Estimates for ideal, clean interfaces

cubic CaO(100) with a cubic ScPt$_{3}$(110) overlayer
functional: surrogate r2SCAN+rVV10
remark: this method failed a lab check: work of separation
work of separation: 1.2 J m⁻²

Cmcm Zr3AlN(021) on P63/mmc Ho(10-11)
functional: surrogate r2SCAN+rVV10
work of separation: 3.09 J m⁻²

Al(001) on LiGaO2(010) (β-NaFeO2 structure)
functional: surrogate r2SCAN+rVV10
remark: this method failed a lab check: a work of adhesion's change between two substrates
work of separation: 1.74 J m⁻²

tetragonal SrWO$_{4}$(101) with a tetragonal CaMoO$_{4}$(101) overlayer
functional: surrogate r2SCAN+rVV10
work of separation: 1.21 J m⁻²